Machine-learning estimates for real and hypothetical materials (not calculations)

Calculations on lead metaniobate (PbNb₂O₆) in R3 with ML-r²SCAN shifted to the HSE06 gap yield an optical constant n at 589 nm of 2.35.
Calculations on the scandium thulium sulfide ScTmS₃ in Pnma with ML-r²SCAN shifted to the HSE06 gap yield an optical constant n at 589 nm of 2.79.
With ML-r²SCAN shifted to the HSE06 gap, we obtain for the yttrium gallium nitride Y₂GaN₃ in C2/c an optical constant n at 589 nm of 2.66.
Calculations on YAgF4 in Cmmm with ML-r²SCAN shifted to the HSE06 gap yield an optical constant n at 589 nm of 1.53.